1. Sc3RuC4/InAlP2(110) stack: ML-r2SCAN meta-GGA interfacial energy σ -0.2 J/m²